Surrogate-model predictions for known or invented materials:

ML-hybrid DFT (HSE06) run on Ca2BiVO6 [Cmc21], Mo on V's site (remark: further charges may be stable) finished: donor level (0/+1) above Ev = 2.87 eV